{"compound": "rhombohedral RbEuO₂", "space_group": "R3̄m, #166", "method": "ML-r2SCAN", "remark": "without LO-TO splitting", "highest zone-center phonon [cm-1]": 440}
{"compound": "triclinic C₆H₁₂NbO₁₄P₂", "space_group": "P1̄, #2", "method": "ML-r2SCAN+rVV10", "remark": "without LO-TO splitting", "highest zone-center phonon [cm-1]": 3499}
{"compound": "rhombohedral Y₂Te₃", "space_group": "R3̄m, #166", "method": "ML-r2SCAN+rVV10", "remark": "without LO-TO splitting", "highest zone-center phonon [cm-1]": 188}
{"compound": "monoclinic MnCoF₄", "space_group": "P2₁/c, #14", "method": "ML-r2SCAN+U", "remark": "without LO-TO splitting", "highest zone-center phonon [cm-1]": 496}
{"compound": "orthorhombic MnSbO₄", "space_group": "Cmmm, #65", "method": "ML-r2SCAN", "remark": "without LO-TO splitting", "highest zone-center phonon [cm-1]": 753}
{"compound": "orthorhombic CaYCuTe₃", "space_group": "Cmcm, #63", "method": "ML-r2SCAN", "remark": "without LO-TO splitting", "highest zone-center phonon [cm-1]": 186}
{"compound": "triclinic C₁₃H₁₈N₆O", "space_group": "P1̄, #2", "method": "ML-r2SCAN", "remark": "without LO-TO splitting", "highest zone-center phonon [cm-1]": 3228}
{"compound": "rhombohedral Ca₃ZnMnO₆", "space_group": "R3̄c, #167", "method": "ML-r2SCAN+U", "remark": "without LO-TO splitting", "highest zone-center phonon [cm-1]": 667}
{"compound": "monoclinic KSbTe₂", "space_group": "P2₁/c, #14", "method": "ML-r2SCAN+rVV10", "remark": "without LO-TO splitting", "highest zone-center phonon [cm-1]": 174}
{"compound": "triclinic ordered Ba₀.₅Sr₁.₅CaSb₂", "space_group": "P1, #1", "method": "ML-r2SCAN+rVV10", "remark": "without LO-TO splitting", "highest zone-center phonon [cm-1]": 193}
{"compound": "BeGeS", "space_group": "Pca21", "method": "ML-r2SCAN", "remark": "without LO-TO splitting", "highest zone-center phonon [cm-1]": 598}
{"compound": "orthorhombic Ti₂Si₃", "space_group": "Pmmn, #59", "method": "ML-r2SCAN", "remark": "without LO-TO splitting", "highest zone-center phonon [cm-1]": 438}